ML-r²SCAN+rVV10 with HSE06 band edges predicts that the monolayer Bi<sub>2</sub>Se<sub>3</sub>/NbC (100) interface (remark: this method failed a lab check) has an n-type Schottky barrier of -0.89 eV.
ML-r²SCAN+rVV10 with HSE06 band edges gives the monolayer MoSi<sub>2</sub>N<sub>4</sub>/As (01-12) interface (remark: this method failed a lab check) an n-type Schottky barrier of 0.78 eV.